Surrogate-model predictions

formula & theory & remark & W$_{sep}$ [J m⁻²] \\
\hline
Mg(10-10) (P6$_{3}$/mmc) deposited on Ba$_{2}$TiO$_{4}$(010) (P2$_{1}$/c) & ML-predicted r2SCAN+rVV10 & this method failed a lab check: work of separation & 0.7 \\
MgAg(110) (Pm-3m) deposited on CoGe(001) (C2/m) & ML-predicted r2SCAN+rVV10 & - & 2.4 \\
Hf(0001) bonded to Y-terminated YB$_{2}$(0001) (aluminium diboride structure) & ML-predicted r2SCAN+rVV10 & this method has passed no lab check, and failed one on pairs that react & 2.6 \\
Ag$_{2}$BaGeS$_{4}$(100) (I-42m) deposited on Cu$_{2}$MgSiSe$_{4}$(010) (Pmn2$_{1}$) & ML-predicted r2SCAN+rVV10 & - & 0.4 \\
SrSn(010) (Cmcm) deposited on Co$_{2}$AlSi$_{2}$(11-20) (P-3m1) & ML-predicted r2SCAN+rVV10 & - & 1.4 \\
P213 RhSi(100) on R-3m TlBiTe2(10-14) & ML-predicted r2SCAN+rVV10 & this method failed a lab check: work of separation & 1.3 \\
CdZnTe$_{2}$(100) (P-4m2) [zincblende (110)] deposited on Sr$_{2}$Si(100) (Pnma) & ML-predicted r2SCAN+rVV10 & - & 1.1 \\
Ca(111) (Fm-3m) deposited on NaHoS$_{2}$(10-14) (R-3m) & ML-predicted r2SCAN+rVV10 & this method failed a lab check: work of separation & 1.1 \\
TaNi$_{3}$(001) (Pmmn) deposited on C(111) (Fd-3m) & ML-predicted r2SCAN+rVV10 & this method failed a lab check: work of separation & 5.1 \\
Al$_{3}$Sc(111) bonded to Pb-terminated PbTiO$_{3}$(100) (tetragonal perovskite structure) & ML-predicted r2SCAN+rVV10 & this method failed a lab check: a work of adhesion's change between two substrates & 0.9 \\
TaC(100) (Fm-3m) deposited on Sb(0001) (R-3m) & ML-predicted r2SCAN+rVV10 & - & 0.7 \\
Pd(100) (Fm-3m) deposited on Ir$_{2}$Si(001) (Pnma) & ML-predicted r2SCAN+rVV10 & - & 3.7 \\
Fm-3m HfN(100) on P3121 BiPO4(10-10) & ML-predicted r2SCAN+rVV10 & this method failed a lab check: work of separation & 2.3 \\
Nb$_{21}$S$_{8}$(100) (I4/m) deposited on Nb$_{4}$O$_{5}$(101) (P4$_{2}$/nmc) & ML-predicted r2SCAN+rVV10 & - & 2.6 \\
Na$_{3}$As(10-10) (P6$_{3}$/mmc) deposited on Nd$_{2}$O$_{3}$(0001) (P-3m1) & ML-predicted r2SCAN+rVV10 & - & 0.5 \\
Sc$_{2}$C(0001) (P-3m1) deposited on Ag$_{2}$F(01-11) (P-3m1) & ML-predicted r2SCAN+rVV10 & - & 4 \\
Rh(001) on Mo2N(001) (anti-anatase structure) & ML-predicted r2SCAN+rVV10 & this method has passed no lab check, and failed one on pairs that react & 4.3 \\
LaSe(100) (Fm-3m) deposited on V$_{3}$B$_{4}$(110) (Immm) & ML-predicted r2SCAN+rVV10 & - & 2.2 \\
Nb$_{3}$Se$_{4}$(10-10) (P6$_{3}$/m) deposited on NbP(101) (I4$_{1}$md) & ML-predicted r2SCAN+rVV10 & - & 1.6 \\
P4/nmm TaMoN(001) on Pmn21 Cu2MgSiS4(010) & ML-predicted r2SCAN+rVV10 & this method failed a lab check: work of separation & 0.9 \\
NbSb$_{2}$(001) (C2/m) deposited on ScSb(100) (Fm-3m) & ML-predicted r2SCAN+rVV10 & - & 1.5 \\
PtGeSe(010) (Pca2$_{1}$) deposited on PbClF(001) (P4/nmm) & ML-predicted r2SCAN+rVV10 & - & 0.5 \\
NdTe(100) (Fm-3m) deposited on Ti$_{2}$GaN(10-10) (P6$_{3}$/mmc) & ML-predicted r2SCAN+rVV10 & - & 1 \\
BaMgF$_{4}$(010) (Cmc2$_{1}$) deposited on OsP$_{2}$(101) (Pnnm) & ML-predicted r2SCAN+rVV10 & - & 0.4 \\